ML-r2SCAN+rVV10 gives AlNiRhS [No. 129] a magnitude of the spin polarization at the Fermi level of 2.0 %.

ML-r2SCAN meta-GGA gives MnNb₃ [No. 221] a magnitude of the spin polarization at the Fermi level of 0.5 %.